Estimates for ideal, clean interfaces

Cmcm ZrGe2(010) on Pm-3m ScPt(110) was studied in ML-predicted r²SCAN+rVV10, where its ideal work of separation (W_sep) equals 2.6 J/m2.
the MnPS3 (001)/Zr3GeO8 (001) interface was studied in ML-predicted r²SCAN+rVV10, where its ideal work of separation (W_sep) equals 0.3 J/m2.
the Zr3Te (100)/AgGaS2 (101) interface was studied in ML-predicted r²SCAN+rVV10 (remark: this method failed a lab check: work of separation), where its ideal work of separation (W_sep) equals 2.5 J/m2.
Within ML-predicted r²SCAN+rVV10, I4/mcm Mo2B(001) on P4/nmm ZrS(001) is found to have an ideal work of separation (W_sep) of 3 J/m2.
Within ML-predicted r²SCAN+rVV10, the CuS2 (100)/ScRh3 (100) interface is found to have an ideal work of separation (W_sep) of 3.1 J/m2.
Within ML-predicted r²SCAN+rVV10, the OsSi (110)/Ge (110) interface is found to have an ideal work of separation (W_sep) of 2.6 J/m2.
Fm-3m HfN(100) on Pnma PdGe(101) was studied in ML-predicted r²SCAN+rVV10, where its ideal work of separation (W_sep) equals 2.4 J/m2.
I4/m Hf5Te4(110) on Pm-3m MgPd(111) was studied in ML-predicted r²SCAN+rVV10, where its ideal work of separation (W_sep) equals 1.6 J/m2.
the FeNi (101)/ZrSiO4 (100) interface was studied in ML-predicted r²SCAN+rVV10 (remark: this method failed a lab check: work of separation), where its ideal work of separation (W_sep) equals 1.1 J/m2.
Within ML-predicted r²SCAN+rVV10, the Hf5Ge3 (10-11)/cubic CdS (110) interface (remark: this method failed a lab check: work of separation) is found to have an ideal work of separation (W_sep) of 1.9 J/m2.
Within ML-predicted r²SCAN+rVV10, the Co2FeAl (110)/ScAlN2 (110) [wurtzite (10-10)] interface (remark: this method failed a lab check: work of separation) is found to have an ideal work of separation (W_sep) of 1.9 J/m2.
Within ML-predicted r²SCAN+rVV10, the BaZrN2 (001)/rhombohedral CuAlO2 (01-12) interface is found to have an ideal work of separation (W_sep) of 0.8 J/m2.